Estimated by a model fitted to DFT

Q: What does estimated HSE06 give for F at an interstitial site in the first coordination shell of Pd on the Si sublattice in 4H-SiC (remark: shallow levels aren't counted)?
A: The E(-2/-3) − E_VBM is 2.86 eV.

Q: What does estimated HSE06 give for a complex of boron at a hafnium site and boron replacing a hafnium atom in monoclinic HfO2 (remark: shallow levels aren't counted)?
A: The ε(+2/+1) measured down from the conduction band edge is 4.85 eV.